ML estimates (not calculations).

With an ML model of a dielectric-dependent hybrid with spin–orbit coupling, we obtain for a SrHfO3/AgNbO3 heterostructure on PrScO3(001) (remark: this method failed a lab check) a valence band offset of SrHfO3 with respect to AgNbO3 of -1.28 eV.
With ML-r²SCAN+rVV10, we obtain for the (110) surface of K2PtBr4 [P4/mmm] (from the bulk band edges) an ionization energy of 4.47 eV.
Calculations on single-layer MoSe2 supported on TiTe2 with ML-r²SCAN+rVV10 with HSE06 band edges (remark: this method failed a lab check) yield an n-type barrier height of 1.15 eV.
Calculations on GaN/In0.1875Ga0.8125N on Al0.375Ga0.625N(0001) with ML-HSE06 with spin–orbit coupling (remark: this method failed a lab check) yield a conduction band offset of In0.1875Ga0.8125N with respect to GaN of -0.55 eV.
With ML-r²SCAN+rVV10, we obtain for cubic YNi2(100) on trigonal HfTe2(0001) (remark: this method failed a lab check) an ideal work of separation of 1.49 J/m2.
With ML-HSE06, we obtain for P2O5 [C2/m] a formation enthalpy of -2.04 eV atom⁻¹.
With ML-r²SCAN+rVV10, we obtain for CsBa14SrSb8Au7 [P-3m1] (at 300 K) a κL (isotopically pure) of 0.64 W/mK.
Calculations on a KNbO3/BaHfxTi1−xO3 (x = 0.25) heterostructure on SrZr0.75Sn0.25O3(001) with an ML model of a dielectric-dependent hybrid with spin–orbit coupling (remark: this method failed a lab check) yield a valence band offset of KNbO3 with respect to BaHf0.25Ti0.75O3 of 0.19 eV.
Calculations on the (021) CrB-type ThIr surface with ML-r²SCAN yield an E_vac − EF of 3.19 eV.
With an ML model of a dielectric-dependent hybrid with spin–orbit coupling, we obtain for an AgTaO3/LaAlO3 heterostructure on KTaO3(001) (remark: this method failed a lab check) a conduction band offset of LaAlO3 with respect to AgTaO3 of 1.48 eV.
Calculations on BaPbCr2O5 [P4/nmm] with ML-HSE06 yield a high-frequency dielectric constant ε∞ of 5.25.
Calculations on N_O in anti-Ruddlesden–Popper Ca4Bi2O with ML-r²SCAN+rVV10 with HSE06 band edges (remark: further charges may be stable) yield a (0/+) charge transition level above the VBM of 0.01 eV.
With ML-r²SCAN, we obtain for CuGaMoO5 [Pc] (at 300 K) a κL (isotopically pure) of 2.61 W/mK.
With ML-r²SCAN, we obtain for Sr3MgGa [Cmcm] a room-temperature resistivity of 55 uOhm cm.
With ML-HSE06 with spin–orbit coupling, we obtain for an InP/AlxGa1−xAs (x = 0.9375) heterostructure on Al0.25Ga0.75As(001) (remark: this method failed a lab check) a conduction band offset of Al0.9375Ga0.0625As with respect to InP of 0.34 eV.
Calculations on BiNi2Te3 [C2/m] with ML-r²SCAN+rVV10 yield a formation enthalpy of -0.17 eV atom⁻¹.